Estimates, from a fitted model

ML-estimated elastic modulus [GPa]
AgH12Sn4N: 20.9
intermetallic TiCoBi: 159
Si6Ga [R-3m, No. 166]: 133
intermetallic Mn2.7Pt0.3Sn: 118
Cu4SiSn8: 80
Ti2AlC0.72N0.28: 278
intermetallic Hf0.033Ta0.297Fe0.45Al0.22: 272
BeTa2C2 (beryllium tantalum carbide): 448
InNiSe2 (indium nickel selenide): 53
intermetallic Ir0.93Re0.07: 551
Ti3OsPt9: 304
Cs6ZnSb2O7: 30.5
Pr0.95Nd0.05NbB4 (praseodymium neodymium niobium boride): 383
Li7B2Sn2P3O18: 108
Na0.02Ti0.98O2 (sodium titanium oxide): 235
Zn3PN: 150
VNbCr2O8: 194
HfMgFeTiVC5: 347
MoSeO5: 56
Mn3Co2Sb (manganese cobalt antimonide): 184
LaTb4Y2NbS13: 98
Gd0.5Sm0.5Mn2Ge2 (gadolinium samarium manganese germanide): 144
intermetallic Ti1.98Fe1.02: 127
InCMo: 217